Estimates, from a fitted model

Columns: ML-estimated refractive index; ML-estimated coefficient of thermal conductivity [W/(m K)]; ML-estimated static dielectric constant; ML-estimated highest phonon frequency [THz]; ML-estimated formation enthalpy [eV/atom]
Y0.9Yb0.1PO4: 1.72 7.9 8.0 32.5 -3.41
Hf3SnS8: 2.85 3.64 21.0 10.5 -1.44
N0.2Se0.8H4CdCl3: 1.76 0.77 6.7 62.6 -0.69
aluminum fluoride oxide: 1.56 25.0 7.0 23.6 -3.73
Na0.9Li0.1BSi3O8: 1.56 2.44 6.0 40.6 -2.97
Rb2SiI6: 2.15 0.453 7.1 10.00 -0.99
Sc5Y3O12: 1.99 6.3 16.9 20.7 -3.95
Hg2Ga3BaSbP4: 3.81 1.20 20.3 10.4 -0.42
Nb0.46Ta0.54BTe4: 3.61 1.75 16.2 16.6 -0.28
ZnBe2H6: 1.87 5.8 8.4 64.4 0.01
B2CaGe4O15Y2: 1.78 2.51 10.4 34.1 -2.74
cesium metatantalate: 2.02 3.24 127 19.2 -2.87
Ga6SiTe10: 3.21 1.23 13.8 11.8 -0.48
RbH3WO5: 1.68 1.05 7.3 80.1 -1.69
Al2Li3K3F12: 1.36 2.00 6.6 20.2 -3.52
TlLaBr4: 2.04 0.463 13.6 4.49 -1.83
Cl4CsHg3: 1.86 0.355 11.8 8.77 -1.04
dolomite-type BaSnB2O6: 1.75 4.88 9.2 37.7 -2.68
CuGd0.08O6Se2Sr0.92: 1.80 1.97 7.9 26.2 -1.55
RuRb2Br6: 2.08 0.58 7.6 7.14 -1.19
NiCl2(H2O)2: 1.66 2.70 5.1 82.0 -1.06
S0.9O0.1: 2.12 1.65 5.6 25.6 -0.16
Ba3Eu6Sc4Pd3S24: 2.73 1.11 16.9 12.0 -1.83
K4Sb6O17: 1.76 3.82 9.3 24.8 -1.81